Within ML-r2SCAN+rVV10 with HSE06 band edges, the HfSi (001)/LiNbO2 (0001) interface (remark: this method failed a lab check) is found to have a barrier height ΦBn of 2.05 eV.

Within ML-r2SCAN+U, Ga2ScBiO6 (R3) (remark: without LO-TO splitting) is found to have a top zone-centre optical mode of 665 cm-1.